README: all listed values are machine-learned estimates of what the stated method would give and should not be cited as calculations or measurements. Some random noise has been added.

The ML-estimated HSE06 value of the binding energy of the complex (energy released on pairing) for neutral pair from neutral constituents for Ag on Ti's site next to Te on O's site in rutile TiO2 (P42/mnm) is 3.4 eV.
Modelling Mo$_2$C(111) coated with In(101), with 3.1e14 H atoms per square centimetre at the boundary (remark: not checked against measurements) with ML-estimated r²SCAN, one finds that the relaxed work of separation (cost per unit area of detaching the film, with the impurity on the more favourable face) is 1.6 J m-2.
[ML-estimated HSE06] The interstitial detachment energy (cost of moving the added interstitial far from the cluster, all species neutral) for the complex formed when an interstitial H atom joins a cluster of three Te substituted next to a vacancy in diamond cubic Si (Fd-3m) is 2.8 eV.
In the case of a vacancy whose nearest neighbours include two B and one P in Ge, the total neutral-cluster binding energy from ML-estimated HSE06 is 1.9 eV.
In the case of a layer of Sb(0001) on a substrate of B-terminated ScB$_2$(11$\bar{2}$1) with a sheet density of 1.9e14 H atoms per cm² sandwiched between them (remark: this method has passed no lab check, and failed one on pairs that react), the work of separation after relaxation from ML-estimated r2SCAN+rVV10 is 0.88 J m-2.
Applied to an interface between W (bcc) and SiGe(110) containing a single O interstitial (remark: an idealized interface), ML-estimated r²SCAN gives the segregation energy (minimum dopant energy over interface sites minus its energy within the semiconductor) as -1.1 eV.
The ML-estimated HSE06 result for the binding energy for neutral defects (positive = bound) of a defect pair of substitutional nitrogen and substitutional chromium (N_Si–Cr_Si) in Si-I is about 2.36 eV.
System: N substituting for Si placed at the Al$_{0.6}$Si$_{0.4}$O$_{1.7}$-on-Si(001) interface (remark: an idealized interface; a learned potential made the glass); functional: ML-estimated r²SCAN; segregation energy (final minus initial energy as the dopant leaves the semiconductor interior for the best interface site): -1.6 eV.
For Bi on Sb's site next to interstitial Cr in zinc-blende GaSb (F-43m), the E<sub>bind</sub> (neutral defects, positive if bound) expected from ML-estimated HSE06 is about 0.1 eV.
Within the ML-estimated HSE06 approximation, the pairing energy for neutral defects (energy released on pairing) for an In_Ge-In_Ge pair in tetragonal GeO2 takes the value 0.54 eV.
When the Sb(0001)-on-C-terminated W$_2$C(110) interface carrying a sheet density of 7.5e14 S atoms per cm² (remark: this method has passed no lab check, and failed one on pairs that react) is treated with ML-estimated r2SCAN+rVV10, the film-substrate work of separation (including relaxation, with the impurity remaining on the surface where it is more stable) is about 0.3 J m-2.
Within the ML-estimated r2SCAN+rVV10 approximation, the relaxed interfacial work of separation for the Rh(111)/MoN(10$\bar{1}$1) stack with C at a dose of 6.2e14 cm^-2 between the layers (remark: this method has passed no lab check, and failed one on pairs that react) takes the value 3.7 J m-2.
For the segregation energy per dopant atom for the S_i defect at the plane of contact between Mo$_2$C and SiGe(001) (remark: an idealized interface), the ML-estimated r²SCAN value is -2.10 eV.
The ML-estimated r²SCAN number for the segregation energy (best interface site versus semiconductor bulk, negative values favour pile-up) of the Pt interstitial at an interface site in the Mg/Si(110) stack (remark: an idealized interface) is -3.4 eV.
As for W(110) in contact with Ta-terminated tungsten carbide-structured TaN(10$\bar{1}$2) across an interface containing S at a coverage of 1/3 ML (remark: this method has passed no lab check, and failed one on pairs that react), the relaxed film-substrate work of separation with ML-estimated r2SCAN+rVV10 comes out at 3.6 J m-2.
